La3Ga4Rh4 (Immm), (011) facet | ML-r2SCAN meta-GGA | work function: 2.9 eV
La4Ce2Tl9Sb3S18 (P-1) | ML-r2SCAN+rVV10 | mean electron mass: 0.8 electron masses
In0.5Ga0.5P/AlAs0.125Sb0.875 heterostructure, pseudomorphic on GaAs(001) | ML-HSE06 with spin–orbit coupling (remark: this method failed a lab check) | electron barrier from the first layer into the second: -0.1 eV
Cr4C3S (P6_3/mmc) | ML-HSE06 hybrid DFT | predicted band gap: 0.0 eV
WS2 (Pa-3), (100) facet | ML-r2SCAN+rVV10 | ionization potential: 5.2 eV
Lu5Pt4Ge10 (P4/mbm), (210) facet | ML-r2SCAN meta-GGA | surface energy: 1.3 J/m²
orthorhombic Ca3VN3 (001)/tetragonal CuGaSe2 (110) | ML-r2SCAN+rVV10 with HSE06 band edges | valence offset (film less substrate): -0.2 eV
Sr4TeS3 (C2/m) | ML-HSE06 hybrid DFT | electronic permittivity: 4.5
amorphous SiGeON (27.2 at.% Si, 7.7 at.% Ge, 56 at.% O and 9.1 at.% N) | ML-r2SCAN+rVV10 (remark: a learned potential made the glass) | density: 2.7 g/cm³
a-HfSiO4–Tc3Ir interface | ML-r2SCAN meta-GGA (remark: a learned potential made the glass; this method failed a lab check) | effective work function: 4.5 eV
Y8Ni2S (P4mm) | ML-r2SCAN meta-GGA | plasma frequency: 1.6 eV
Y2GeMoO8 (I-4) | ML-r2SCAN meta-GGA | mean electron mass: 3 electron masses